Values estimated by a neural network for real and hypothetical materials (not first-principles results):

According to ML-r²SCAN, crystalline TaTiC2 on amorphous Al2O3 with 7 O/nm² between them (remark: a learned potential made the glass) has a work of separation with slabs frozen at the interface geometry of 1.7 J m⁻². According to ML-r²SCAN, crystalline Hf3TaN4/Al2O3 (remark: a learned potential made the glass) has a work of separation with slabs frozen at the interface geometry of 1.0 J m⁻². At the ML-r²SCAN level, Fe3Zr/ZrO2, interfacial oxygen 7 nm⁻² (remark: a learned potential made the glass) shows a work of separation with slabs frozen at the interface geometry of 3.3 J m⁻². According to ML-r²SCAN, largely disordered HfPb/Al2O3 (remark: a learned potential made the glass) has a work of separation with slabs frozen at the interface geometry of 1.5 J m⁻². At the ML-r²SCAN level, BiBe/Al2O3 (remark: a learned potential made the glass) shows a work of separation with slabs frozen at the interface geometry of 1.1 J m⁻². At the ML-r²SCAN level, Co3Ir on amorphous SiO2 (remark: a learned potential made the glass) shows a work of separation with slabs frozen at the interface geometry of 1.0 J m⁻². According to ML-r²SCAN, Sc3Os/Al2O3 (remark: a learned potential made the glass) has a work of separation with slabs frozen at the interface geometry of 3.6 J m⁻². According to ML-r²SCAN, Nb3Mo/Al2O3 (remark: a learned potential made the glass) has a work of separation with slabs frozen at the interface geometry of 2.7 J m⁻². At the ML-r²SCAN level, Mg3Zr/HfO2 (remark: a learned potential made the glass) shows a work of separation with slabs frozen at the interface geometry of 1.9 J m⁻². At the ML-r²SCAN level, GaNb/ZrO2 (remark: a learned potential made the glass) shows a work of separation with slabs frozen at the interface geometry of 1.3 J m⁻². At the ML-r²SCAN level, Ir3Os on amorphous ZrO2 (remark: a learned potential made the glass) shows a work of separation with slabs frozen at the interface geometry of 2.0 J m⁻². At the ML-r²SCAN level, crystalline MoV on amorphous HfSiO4 with 2 O/nm² between them (remark: a learned potential made the glass) shows a work of separation with slabs frozen at the interface geometry of 1.8 J m⁻².